formula, space group, method, electron density of states mass [m_e]
W2Se3S, P3m1, ML-r²SCAN+rVV10, 1.64